Surrogate-model predictions

| Formula | Functional | Work of separation (WoS) [J m-2] |
|---|---|---|
| Zr5Si3(10-11) on top of NbAu2(10-10) | surrogate r2SCAN+rVV10 | 4.1 |